Task: estimate the ML-r2SCAN+rVV10 with HSE06 band edges result for Pd(001) in contact with CaO(001).
Answer: Φ_Bn 3.09 eV

Q: What does ML-r2SCAN+rVV10 with HSE06 band edges give for Ga(010) in contact with NaTaO3(120)?
A: The Φ_Bn is 0.00 eV.

Q: What does ML-r2SCAN+rVV10 with HSE06 band edges give for Pd(001) in contact with tetragonal zirconia-structured HfO2(001)?
A: The Φ_Bn is 2.34 eV.

Q: What does ML-r2SCAN+rVV10 with HSE06 band edges give for Pt(111) in contact with LiGaO2(010)?
A: The Φ_Bn is 2.18 eV.

Task: estimate the ML-r2SCAN+rVV10 with HSE06 band edges result for CuPd(110) in contact with LiF(001).
Answer: Φ_Bn 6.39 eV

Task: estimate the ML-r2SCAN+rVV10 with HSE06 band edges result for Fe(110) in contact with Sr-terminated SrHfO3(101).
Answer: Φ_Bn 1.97 eV

Q: What does ML-r2SCAN+rVV10 with HSE06 band edges give for Pt(001) in contact with LaOBr(001)?
A: The Φ_Bn is 2.08 eV.

Task: estimate the ML-r2SCAN+rVV10 with HSE06 band edges result for Mo(110) in contact with TiO2-terminated SrTiO3(001).
Answer: Φ_Bn 0.12 eV

Task: estimate the ML-r2SCAN+rVV10 with HSE06 band edges result for Ta(110) in contact with CuAlO2(01−12).
Answer: Φ_Bn 1.77 eV

Q: What does ML-r2SCAN+rVV10 with HSE06 band edges give for Au(001) on TeO2(100) (paratellurite structure)?
A: The Φ_Bn is 2.08 eV.

Q: What does ML-r2SCAN+rVV10 with HSE06 band edges give for TiN(001) in contact with CaCO3(10−14)?
A: The Φ_Bn is 2.23 eV.

Task: estimate the ML-r2SCAN+rVV10 with HSE06 band edges result for Co(0001) in contact with SrO-terminated SrTiO3(001).
Answer: Φ_Bn 0.72 eV